compound	space group	system	functional	E_vac − E_F [eV]
Fe8Al2Sn	C2/m	(100) surface	ML-r2SCAN	4.28